Surrogate-model predictions

formula  space group  system  functional  remark  result
monoclinic HfO2  -  fluorine substituting for oxygen beside arsenic on the hafnium site  surrogate HSE06  shallow levels aren't counted  -2/-4 level, VBM-referenced 5.41 eV
zinc-blende GaAs  -  tantalum atom occupying a gallium site beside lanthanum at a gallium site  estimated HSE06  shallow levels aren't counted  thermodynamic charge transition level (+2/+1) from the valence band 0.63 eV
α-GaN  -  C_Ga-Si_N pair  ML-HSE06  shallow levels aren't counted  thermodynamic charge transition level (+1/0) from the valence band 1.17 eV
SiGe, ordered as zinc blende (the real alloy is random)  -  C_Si substitution next to oxygen substituting for silicon  ML-predicted HSE06  shallow levels aren't counted  transition level above valence band (+1/0) 0.4 eV
β-Si3N4  -  Ta occupying one Si site as a nearest neighbour of a single O atom replacing N  ML-estimated HSE06  shallow levels aren't counted  -2/-4 level, VBM-referenced 5.63 eV
diamond cubic Si  -  K_Si-Fe_i complex  surrogate HSE06  shallow levels aren't counted  thermodynamic charge transition level (+2/+1) from the valence band 0.06 eV
α-quartz SiO2  P3221  nearest-neighbor pair of a Li_i interstitial and substitutional P on the Si sublattice  ML-predicted HSE06  shallow levels aren't counted  ε(0/-2) referenced to the valence band edge 7.59 eV
monoclinic Ga2O3  -  nearest-neighbour configuration of one Mg atom in place of a host Ga atom and Ca occupying one Ga site  surrogate HSE06  shallow levels aren't counted  thermodynamic +1/0 level above the valence band 0.62 eV
monoclinic ZrO2  -  complex of Si substituting for O and Ta on the Zr site  ML-HSE06  shallow levels aren't counted  +5/+3 level, VBM-referenced 2.57 eV
bixbyite Y2O3  -  complex of an Al atom occupying an Y site and a Mn atom at an interstitial site  ML-predicted HSE06  shallow levels aren't counted  +2/+1 level relative to the VBM 2.76 eV
wurtzite AlN  -  nearest-neighbor pair of substitutional manganese on the aluminum sublattice and iron in place of one aluminum atom  ML-predicted HSE06  shallow levels aren't counted  transition level for +1/0 relative to the VBM 1.31 eV